LiAlSi3O8 [P-1] was studied in ML-r2SCAN (remark: without LO-TO splitting), where its highest Γ-point phonon frequency equals 1201 1/cm.

TaN [#10] was studied in ML-r2SCAN (remark: without LO-TO splitting), where its highest Γ-point phonon frequency equals 628 1/cm.

Within ML-r2SCAN, Lu2Ni2O7 [#215] (remark: without LO-TO splitting) is found to have a highest Γ-point phonon frequency of 687 1/cm.

SrScGaO4 [#62] was studied in ML-HSE06 (remark: without LO-TO splitting), where its highest Γ-point phonon frequency equals 740 1/cm.